Estimates, from a fitted model

Columns: ML-estimated band gap [electron-volts]; ML-estimated formation enthalpy [eV per atom]; ML-estimated Debye temperature Θ_D [K]
Sr4Ta2O9, 4.77, -3.29, 371
Na7SrSb3, 1.19, -0.64, 251
Tm2BV3O12, 3.24, -2.95, 438
NbAg3Se4, 2.05, -0.45, 159
Ta2Ba0.8Fe0.2O6, 2.87, -3.14, 387
Nd0.9Ni0.1NbO4, 3.94, -3.27, 420
Ba1.5Sr1.5Sc4O9, 5.20, -3.63, 486
EuS0.3Cl2.7, 2.78, -2.29, 206
Zn0.4Cd2.6O4, 2.18, -1.17, 321
K2AgSnS4, 2.28, -0.86, 195
In9AgS14, 1.99, -0.69, 240
Ag0.05Hg7.45As4Cl6, 1.79, -0.47, 140
ErBiTe2O9, 3.11, -1.77, 357
Rb2HgCl4, 3.83, -1.64, 114
PbFeN2Cl, 1.43, -0.22, 233
RbTbTe3Zn (Cmcm), 1.74, -1.23, 157